Estimates, from a fitted model

For each compound: ML-estimated energy gap [eV]; ML-estimated coefficient of thermal conductivity [W/(m K)]; ML-estimated Debye θ [kelvin]; ML-estimated modulus of rigidity [GPa]
Hg0.49Mn0.51Ga2S4 2.8 1.3 263 23
Cd2FeTaO6 2.3 3.1 414 69
Cs1.48K0.52AgBiCl6 2.7 0.35 159 9
ZnSiSb2 1.2 13 280 33
Br6Sn0.05Pb3.95Se 2.6 0.34 124 10
Sr3YAs3O12 5.0 2.0 402 42
Ga2Te0.21Se2.79 2.1 1.5 231 21
Dy0.08Gd1.92SeO2 3.6 4.4 335 58